# Predictions of a model fitted to DFT (not simulated directly)

GaKP6 (P63mc, hexagonal) | ML-r²SCAN+rVV10 | G 21.8 GPa
rhombohedral GaF3 (01-12)/monoclinic InGa3N4 (010) [wurtzite (11-20)] junction | ML-r²SCAN+rVV10 (remark: this method failed a lab check) | interface separation energy 1.53 J m⁻²
tetragonal WSi2 (001)/cubic HfO2 (111) junction | ML-r²SCAN+rVV10 (remark: this method failed a lab check) | interface separation energy 1.50 J m⁻²
BiGePd6 (P4/mmm, tetragonal) | ML-HSE06 | predicted bandgap 0.00 eV